{"formula": "La2Nb2IrPtS10", "sg": "P1", "xc": "ML-r2SCAN", "modulus of rigidity [GPa]": 25.3}
{"formula": "amorphous 69Ta2O5–19Al2O3–12Nb2O5 (mol%)", "xc": "ML-r2SCAN+rVV10", "remark": "a learned potential made the glass", "density ρ [g cm⁻³]": 6.49}